Cs2SnI3Br (space group P-1)
functional: ML-r2SCAN+rVV10
m_e*: 0.39 mₑ

WC-type ZrTe(11-20)/rhombohedral Sb2Te3(0001) interface
functional: ML-r2SCAN+rVV10 with HSE06 band edges
remark: this method failed a lab check
n-type Schottky barrier: -0.23 eV

interface between a-P0.7Si0.3O2.35 and GaN
functional: ML-r2SCAN with hybrid band edges
remark: a learned potential made the glass; this method failed a lab check
conduction-band offset ΔE_c (P0.7Si0.3O2.35 relative to GaN): 4.69 eV

TiNi2Ga/6H-SiC(000-1) contact
functional: ML-r2SCAN with HSE06 band edges
remark: this method failed a lab check
n-type Schottky barrier: 1.04 eV

WVTa2Hf2Sr2O12 (space group C222, No. 21)
functional: ML-r²SCAN
m_e*: 1.63 mₑ

Sr2HCl2F (space group P-4m2, No. 115)
functional: ML-GW (G0W0 from r2SCAN)
estimated band gap E_g: 7.14 eV

NdCsTeSe(11-23) surface (space group R3m, No. 160)
functional: ML-r²SCAN
remark: 4f levels left out
valence band maximum below the vacuum level: 4.22 eV

CuPtLa2Si4 (space group Amm2, No. 38), Cu–Si exchange defect, charge: 0
functional: ML-r²SCAN
antisite pair formation energy (nearby sites): 0.22 eV